# Estimates from a network trained on simulations

## TlGaSi2O6 (P1)
ML-r2SCAN+U results
bulk modulus B_0: 39.9 GPa

## PdAs2 (100) [Pa-3]/B2O3 (01-11) [P3121] contact
ML-r2SCAN+rVV10 with HSE06 band edges results
remark: this method failed a lab check
Schottky barrier height for electrons: 3.86 eV

## In2HgO6 (Pnnm, orthorhombic)
ML-r²SCAN results
shear modulus G: 36.4 GPa

## interface of β-Al0.75In0.5Ga0.75O3 with β-(Al0.375Ga0.625)2O3 on β-Al0.5Ga1.5O3(001)
an ML model of a dielectric-dependent hybrid + SOC results
remark: this method failed a lab check
conduction band offset (β-Al0.75Ga1.25O3 relative to β-Al0.75In0.5Ga0.75O3): 0.65 eV